# Machine-learning estimates for materials that may not exist (not first-principles results)

Task: estimate the ML-r2SCAN+rVV10 with HSE06 band edges result for a Mg(10-10) contact to ML SnSe2 (remark: this method failed a lab check).
Answer: electron barrier 0.04 eV

Q: What does ML-r2SCAN+rVV10 give for a-Sr0.68La0.2Si0.12O1.22 (remark: a learned potential made the glass)?
A: The formation energy is -3.20 eV/atom.